At the ML-r2SCAN with spin–orbit coupling level, RbAgAs<sub>2</sub>S<sub>4</sub> (C2, no. 5) shows a spin-splitting energy ΔE (VB) of 1.57 meV.
At the ML-r2SCAN level, Ti<sub>2</sub>Pd<sub>8</sub>Ge (Immm, no. 71) shows a LSPR quality factor −ε′/ε″ (λ = 633 nm) of 0.00.
At the ML-r2SCAN+rVV10 and r2SCAN level, AgAlP2Se6 (R3) shows a maximum e<sub>31</sub>,f of a clamped film of 0.143 C/m2.
At the ML-r2SCAN level, Si<sub>9</sub>H<sub>8</sub>O<sub>4</sub>S (Fddd, no. 70) shows a r2SCAN-calculated gap in the absence of spin-orbit effects of 2.97 eV.
At the ML-r2SCAN+rVV10 with HSE06 band edges level, hexagonal CdSe (11-20) on top of orthorhombic BaH<sub>2</sub> (100) shows a conduction-band edge of CdSe above that of BaH<sub>2</sub> of -1.95 eV.
At the ML-r2SCAN+U level, Cs5Gd3O8 (C2) shows a ferromagnetic stabilization energy relative to the lowest competing magnetic order of -3 meV per magnetic atom.
According to ML-r2SCAN+U, barium manganese fluoride (Cmcm, no. 63) has a bandwidth of the spin-wave dispersion of 7.2 meV.
According to ML-vdW-DF-cx, Sr<sub>4</sub>Ca<sub>6</sub>Ga<sub>2</sub>Sn<sub>3</sub>Sb<sub>5</sub>Te<sub>15</sub> (P3m1, no. 156) has a magnetization M of 0.000 Bohr magnetons per atom.
At the ML-r2SCAN level, LiPuBi (Pnma) shows a magnetization M of 1.774 Bohr magnetons per atom.
According to ML-r2SCAN with spin–orbit coupling, C<sub>10</sub>H<sub>12</sub>Zn<sub>2</sub> (Cc, no. 9) has a spin-splitting energy ΔE (VB) of 0.20 meV.
According to ML-r2SCAN+rVV10, B<sub>2</sub>AsP (P3m1, no. 156) has a first-moment Debye temperature of 944 K.
At the ML-r2SCAN+rVV10 level, Pa-3 CuS2(100) on Cmcm AgCuS(010) shows a dipole potential step across the interface of -0.17 eV.
At the ML-r2SCAN+rVV10 level, AgIn3As2Te2 (P-4m2) shows a stiffness coefficient c<sub>13</sub> of 43 GPa.
At the ML-r2SCAN level, Ir2Si17 (R-3m) shows a reflectance at 633 nm of 44.5 %.
At the ML-r2SCAN level, La<sub>2</sub>Hg<sub>3</sub>Zn<sub>3</sub>Ge<sub>3</sub> (P-62m, no. 189) shows a longitudinal sound velocity v<sub>L</sub> of 3.70 km/s.
According to ML-r2SCAN+rVV10, P4/mmm NbRu(111) on P6/mmm TaB2(10-11) has a Φ(NbRu) − Φ(TaB<sub>2</sub>) of -0.13 eV.
At the ML-r2SCAN level, YZn2PtAl (Imm2) shows an interband ε<sub>2</sub> at 2 eV of 9.8.
According to ML-r2SCAN, Sr<sub>6</sub>IrO<sub>12</sub> (R-3, no. 148) has a predicted direct band gap deformation potential ∂E<sub>g</sub>,dir/∂ln V of 0.59 eV.
At the ML-r2SCAN level, potassium perchlorate (Pnma, no. 62) shows an effective hole mass along the crystallographic c axis of 15.0 mₑ.
According to ML-r2SCAN, Y<sub>3</sub>Cu<sub>2</sub>Ga<sub>4</sub> (C2/m, no. 12) has a ρλ along the worst axis of 27.1 ×10⁻¹⁶ Ω m².
At the ML-r2SCAN level, YIr<sub>2</sub>Al<sub>9</sub> (P6/mmm, no. 191) shows an unscreened intraband plasma energy of 3.12 eV.
According to ML-r2SCAN, Pt4AlSn (P4/mmm) has an interband ε<sub>2</sub> at 1.5 eV of 20.5.
At the ML-r2SCAN+rVV10 with HSE06 band edges level, the Zr<sub>Sc</sub> defect in scandium(III) telluride (Fddd, no. 70) (in the growth environment that most promotes this defect) (remark: further charges may be stable) shows an E<sub>form</sub> at the VBM (q = +1) of -0.21 eV.
At the ML-r2SCAN level, CoCu<sub>6</sub>Ag<sub>4</sub>Ge<sub>3</sub>W<sub>2</sub>Au<sub>12</sub> (C2/c, no. 15) shows a stiffness coefficient c<sub>33</sub> of 178 GPa.
According to ML-r2SCAN+rVV10, PuTe<sub>4</sub> (Pmna, no. 53) has a N(E<sub>F</sub>) of 0.450 per eV per atom.
At the ML-r2SCAN level, Zr<sub>3</sub>CTe<sub>3</sub> (P2<sub>1</sub>/m, no. 11) shows an interband ε<sub>2</sub> at 3 eV of 10.2.
At the ML-r2SCAN+U level, SrAmVO<sub>4</sub> (I4mm, no. 107) shows a reflectance at 450 nm of 10.1 %.
According to ML-r2SCAN, CrO<sub>4</sub> (Cmmm, no. 65) has an E-modulus of 29.0 GPa.
At the ML-r2SCAN+rVV10 level, cubic TbNiSb (110)/cubic SrO (100), lattice match 2 shows a closest atomic contact across the interface of 2.14 angstrom.
At the ML-r2SCAN+rVV10 level, TiTa2P6 (C2/m) shows a lowest plasma frequency ω<sub>p</sub> of 2.47 eV.
At the ML-r2SCAN+U shifted to the HSE06 gap level, NaMgUF<sub>6</sub> (P-31c, no. 163) shows an optical anisotropy Δn in the long-wavelength limit of 0.0101.
According to ML-r2SCAN+U+rVV10, TlCu<sub>2</sub>OsCl<sub>8</sub> (P-1, no. 2) has a saturation magnetization of 0.020 T.